Estimates from a network trained on simulations (not first-principles results)

Crystal; Symmetry; Case; Functional; Remark; Defect formation energy E_f (E_F at midgap, most favorable chemical potentials) [eV]
orthorhombic Mg₂SiO₄; Imma; C_Si; an ML model of the study of a defect (r²SCAN, against HSE06's band edges); further charges may be stable; 3.73